NaH3F4 (space group R-3c); ML-DFT-r2SCAN; effective mass of electrons 0.6 m_0